Predictions of a model fitted to DFT for real and hypothetical materials (not calculations).

Cs$_{3}$Rb(SeO$_{3}$)$_{2}$ (P$\bar{3}$m1, no. 164) | ML-r²SCAN shifted to the HSE06 gap | refractive-index anisotropy at 589 nm 0.08